ML-r2SCAN+U gives MgO4TiZn (Imma, orthorhombic) a vib. free energy (298 K) of 48 meV per atom.